Surrogate-model predictions

surrogate HSE06 run on wurtzite AlN, Na at a site normally held by Al and the V_Al defect side by side (remark: shallow levels aren't counted) finished: ε(-4/-5) above the valence band maximum = 3.68 eV